formula  functional  remark  W<sub>sep</sub> [J m-2]
Pb(001) in contact with VSi<sub>2</sub>(0001)  ML-r2SCAN+rVV10  this method failed a lab check  1.31
Ce(111) in contact with YF<sub>3</sub>(010)  ML-r2SCAN+rVV10  this method failed a lab check  0.69